# Learned estimates of DFT results

[ML-r2SCAN+rVV10] tetragonal Zr₃Te(101)/orthorhombic PtGe₂(110) interface (remark: this method failed a lab check): work of separation = 2.89 J/m²
[ML-r2SCAN+U] TiGdSiO₅ (P1̄), (121)-oriented surface, from the bulk band edges: ionization energy = 4.79 eV